Surrogate-model predictions

Crystal & Space group & Case & Functional & Remark & Result \\
\hline
fluorite calcium fluoride & - & Br–Ba complex ($\mathrm{Br_{F}}$–$\mathrm{Ba_{Ca}}$) & ML-DFT-HSE06 & shallow levels aren't counted & transition level above valence band (+3/+2) 0.59 eV \\
diamond cubic Si & Fd-3m & Ge on Si's site next to interstitial vanadium (V, which isn't a vacancy) & surrogate DFT-HSE06 & shallow levels aren't counted & transition level above valence band (+1/0) 1.01 eV \\
α-quartz SiO2 & P3221 & Zn on Si's site next to interstitial H & estimated DFT-HSE06 & shallow levels aren't counted & transition level above valence band (+1/0) 0.74 eV \\
β-silicon nitride & - & Fe–C complex ($\mathrm{Fe_{i}}$–$\mathrm{C_{Si}}$) & ML-DFT-HSE06 & shallow levels aren't counted & transition level above valence band (+2/+1) 1.17 eV \\
4H-silicon carbide & - & Te–K complex ($\mathrm{Te_{C}}$–$\mathrm{K_{Si}}$) & estimated DFT-HSE06 & shallow levels aren't counted & transition level above valence band (+1/0) 1.22 eV \\
wurtzite ZnO & P63mc & Hf on Zn's site next to interstitial Be & ML-DFT-HSE06 & shallow levels aren't counted & transition level above valence band (+4/+2) 2.04 eV \\
monoclinic gallia & - & Re–As complex ($\mathrm{Re_{Ga}}$–$\mathrm{As_{O}}$) & estimated DFT-HSE06 & shallow levels aren't counted & transition level above valence band (+1/0) 3.06 eV \\
alpha-quartz GeO2 & P3121 & Cu on Ge's site next to interstitial H & ML-DFT-HSE06 & shallow levels aren't counted & transition level above valence band (+1/0) 0.71 eV \\
monoclinic ZrO2 & P21/c & Ga on Zr's site next to a vacancy of Zr & ML-predicted DFT-HSE06 & shallow levels aren't counted & transition level above valence band (0/-1) 1.14 eV \\
gallium(III) nitride (GaN) & - & W–Fe complex ($\mathrm{W_{Ga}}$–$\mathrm{Fe_{Ga}}$) & estimated DFT-HSE06 & shallow levels aren't counted & transition level above valence band (+3/+2) 0.91 eV \\
m-hafnium dioxide & - & O–Se complex ($\mathrm{O_{i}}$–$\mathrm{Se_{O}}$) & ML-predicted DFT-HSE06 & shallow levels aren't counted & transition level above valence band (+6/+4) 0.26 eV \\
alpha-aluminium oxide & R$\bar{3}$c, rhombohedral & O–vacancy complex ($\mathrm{O_{i}}$–$\mathrm{V_{Al}}$) & ML-predicted DFT-HSE06 & shallow levels aren't counted & transition level above valence band (+3/+2) 0.22 eV \\
zinc-blende ZnSe & F$\bar{4}$3m, cubic & K on the Zn site adjacent to As on the Zn site & ML-DFT-HSE06 & shallow levels aren't counted & transition level above valence band (0/-1) 2.01 eV \\
ordered Hf$_{0.5}$Zr$_{0.5}$O$_2$ & Pc, monoclinic & Ti–Mg complex ($\mathrm{Ti_{Hf}}$–$\mathrm{Mg_{Zr}}$), ordered alloy structure & ML-predicted DFT-HSE06 & shallow levels aren't counted & transition level above valence band (+2/+1) 0.41 eV \\
bixbyite indium sesquioxide & Ia$\bar{3}$, cubic & O–F complex ($\mathrm{O_{i}}$–$\mathrm{F_{O}}$) & ML-estimated DFT-HSE06 & shallow levels aren't counted & transition level above valence band (+2/+1) 0.48 eV \\
tetragonal strontium titanium oxide & - & vacancy–Zr complex ($\mathrm{V_{Sr}}$–$\mathrm{Zr_{Sr}}$) & estimated DFT-HSE06 & shallow levels aren't counted & transition level above valence band (+2/0) 0.6 eV \\
gallium antimonide (GaSb) & - & Ga–C complex ($\mathrm{Ga_{Sb}}$–$\mathrm{C_{Ga}}$) & ML-DFT-HSE06 & shallow levels aren't counted & transition level above valence band (0/-1) 0.08 eV \\
A-type lanthanum(III) oxide & - & H–Nb complex ($\mathrm{H_{i}}$–$\mathrm{Nb_{La}}$) & ML-estimated DFT-HSE06 & shallow levels aren't counted & transition level above valence band (0/-1) 4.23 eV \\
wurtzite beryllia & - & defect pair of a vanadium interstitial and a Cu interstitial & ML-predicted DFT-HSE06 & shallow levels aren't counted & transition level above valence band (-2/-4) 9.45 eV \\
HfSiO4 & I41/amd & B on Si's site next to Mn on Si's site & estimated DFT-HSE06 & shallow levels aren't counted & transition level above valence band (+1/0) 1.14 eV \\
zincblende ZnS & - & defect pair of a K dopant on a Zn site and Ni in an interstitial position & ML-estimated DFT-HSE06 & shallow levels aren't counted & transition level above valence band (+1/0) 1.22 eV \\
C & Fd-3m & Ge on C's site next to interstitial vanadium (V, which isn't a vacancy) & ML-DFT-HSE06 & shallow levels aren't counted & transition level above valence band (+1/0) 3.42 eV \\
anatase titania & I4$_1$/amd, tetragonal & Cu–Ca complex ($\mathrm{Cu_{i}}$–$\mathrm{Ca_{Ti}}$) & ML-DFT-HSE06 & shallow levels aren't counted & transition level above valence band (+2/0) 1.05 eV \\
cadmium telluride (CdTe) & - & Si–Nb complex ($\mathrm{Si_{Te}}$–$\mathrm{Nb_{Cd}}$) & estimated DFT-HSE06 & shallow levels aren't counted & transition level above valence band (+1/-1) 0.46 eV \\
zinc-blende Si$_{0.5}$Ge$_{0.5}$ & - & O–N complex ($\mathrm{O_{i}}$–$\mathrm{N_{Si}}$), ordered alloy structure & estimated DFT-HSE06 & shallow levels aren't counted & transition level above valence band (+1/0) 0.35 eV \\
aluminum nitride (AlN) & - & N–C complex ($\mathrm{N_{i}}$–$\mathrm{C_{N}}$) & ML-estimated DFT-HSE06 & shallow levels aren't counted & transition level above valence band (+4/+3) 0.18 eV \\
IGZO (InGaZnO$_4$) & P2/m, monoclinic & Sn–Hf complex ($\mathrm{Sn_{Zn}}$–$\mathrm{Hf_{In}}$), ordered alloy structure & ML-DFT-HSE06 & shallow levels aren't counted & transition level above valence band (+3/+2) 2.78 eV \\
CuAu-I ordered InGaAs2 & P-4m2 & Hf on In's site next to Mo on Ga's site, an ordered alloy & ML-predicted DFT-HSE06 & shallow levels aren't counted & transition level above valence band (+2/+1) 0.24 eV \\
germanium (Ge) & - & Br–As complex ($\mathrm{Br_{Ge}}$–$\mathrm{As_{Ge}}$) & surrogate DFT-HSE06 & shallow levels aren't counted & transition level above valence band (+2/+1) 0.35 eV \\
rhombohedral lanthanum aluminum oxide & - & Zr–K complex ($\mathrm{Zr_{La}}$–$\mathrm{K_{La}}$) & estimated DFT-HSE06 & shallow levels aren't counted & transition level above valence band (-1/-2) 5.08 eV \\